Machine-learning estimates, not calculations

Task: estimate the ML-estimated HSE result for the F_O–Mo_Hf pair in monoclinic HfO2.
Answer: binding energy Eb (neutral defects, energy released on pairing) 1.34 eV

Q: What does ML-predicted HSE give for the Al_In–Si_As pair in CuAu-I ordered In0.5Ga0.5As (P-4m2, #115) (an ordered alloy)?
A: The binding energy Eb (neutral defects, energy released on pairing) is -0.06 eV.

Q: What does surrogate HSE give for the Al_Hf–Y_Hf pair in zircon-type HfO4Si?
A: The binding energy Eb (Al_Hf′ + Y_Hf′ → (Al_Hf-Y_Hf)′′, energy released on pairing) is -0.19 eV.

Task: estimate the ML-HSE result for the Sn_Si–O_i pair in zinc-blende Si0.5Ge0.5 (F-43m, #216) (an ordered alloy).
Answer: binding energy Eb (neutral defects, energy released on pairing) -0.04 eV

Q: What does ML-predicted HSE give for Ag on Zr's site next to Ti on Si's site in ZrSiO4 (I41/amd)?
A: The binding energy Eb (Ag_Zr′′ + Ti_Si^× → (Ag_Zr-Ti_Si)′′, energy released on pairing) is 0.34 eV.

Q: What does estimated HSE give for Al on Ga's site next to interstitial Ni in zinc-blende GaP (F-43m)?
A: The binding energy Eb (neutral defects, energy released on pairing) is 0.12 eV.

Task: estimate the ML-predicted HSE result for the F_O–Zr_Sn pair in rutile O2Sn (P42/mnm, #136).
Answer: binding energy Eb (neutral defects, energy released on pairing) 0.18 eV

Q: What does ML-estimated HSE give for Na on Al's site next to Re on Al's site in θ-Al2O3 (C2/m)?
A: The binding energy Eb (Na_Al′ + Re_Al^•• → (Na_Al-Re_Al)^•, energy released on pairing) is 1.32 eV.

Task: estimate the surrogate HSE result for the C_i–Cr_i pair in beta-CSi.
Answer: binding energy Eb (C_i′ + Cr_i^• → (C_i-Cr_i)^×, energy released on pairing) 3.58 eV

Task: estimate the estimated HSE result for the Na_Zn–Si_In pair in GaInO4Zn (P2/m, #10) (an ordered alloy).
Answer: binding energy Eb (EF at the VBM, energy released on pairing) 0.42 eV

Q: What does surrogate HSE give for the Ca_B–Cu_i pair in cubic AsB?
A: The binding energy Eb (Ca_B′ + Cu_i^• → (Ca_B-Cu_i)^×, energy released on pairing) is 0.99 eV.

Task: estimate the surrogate HSE result for the B_Zr–V_O pair in m-O2Zr.
Answer: binding energy Eb (B_Zr′′ + V_O′ → (B_Zr-V_O)′′′, energy released on pairing) 0.7 eV

Q: What does ML-HSE give for the Na_Ga–Zr_Ga pair in beta-Ga2O3?
A: The binding energy Eb (EF at the CBM, energy released on pairing) is 1.02 eV.

Q: What does ML-estimated HSE give for C on O's site next to Ge on Hf's site in HfZrO4 (Pc) (an ordered alloy)?
A: The binding energy Eb (C_O′′ + Ge_Hf′ → (C_O-Ge_Hf)′′′, energy released on pairing) is 0.37 eV.

Task: estimate the ML-predicted HSE result for the Be_Ti–Mg_Ti pair in anatase (O2Ti).
Answer: binding energy Eb (EF at midgap, energy released on pairing) -0.28 eV

Task: estimate the estimated HSE result for the In_Ga–Re_Ga pair in wurtzite GaN (P63mc, #186).
Answer: binding energy Eb (In_Ga^× + Re_Ga^• → (In_Ga-Re_Ga)^•, energy released on pairing) 0.09 eV

Task: estimate the ML-HSE result for the F_i–Na_i pair in diamond cubic Si (Fd-3m, #227).
Answer: binding energy Eb (F_i^• + Na_i^• → (F_i-Na_i)^••, energy released on pairing) -0.15 eV

Q: What does ML-estimated HSE give for the Na_Ga–Cu_i pair in zinc-blende AsGa?
A: The binding energy Eb (EF at the CBM, energy released on pairing) is 0.94 eV.

Q: What does estimated HSE give for the Fe_In–In_O pair in bixbyite In2O3 (Ia-3, #206)?
A: The binding energy Eb (Fe_In^× + In_O^••••• → (Fe_In-In_O)^•••••, energy released on pairing) is 1.43 eV.

Task: estimate the ML-HSE result for the Nb_Al–Se_N pair in wurtzite AlN (P63mc, #186).
Answer: binding energy Eb (EF at midgap, energy released on pairing) -0.46 eV

Task: estimate the ML-predicted HSE result for As on B's site next to interstitial Cr in BN (F-43m).
Answer: binding energy Eb (As_B^• + Cr_i^• → (As_B-Cr_i)^••, energy released on pairing) 0.47 eV

Task: estimate the ML-estimated HSE result for the Ca_Ge–Ni_i pair in α-quartz GeO2 (P3121, #152).
Answer: binding energy Eb (neutral defects, energy released on pairing) 4.04 eV

Q: What does ML-estimated HSE give for the Se_S–Zn_Mo pair in molybdenite (MoS2) (P63/mmc, #194)?
A: The binding energy Eb (EF at the VBM, energy released on pairing) is 0.19 eV.

Q: What does estimated HSE give for the Si_Ge–Be_i pair in alpha-Ge?
A: The binding energy Eb (EF at the VBM, energy released on pairing) is -0.03 eV.